ML estimates for materials that may not exist (not calculations):

| compound | symmetry | method | plasma frequency [eV] |
|---|---|---|---|
| CaNi2Ga | C2/m, monoclinic | ML-DFT-r2SCAN | 4.27 |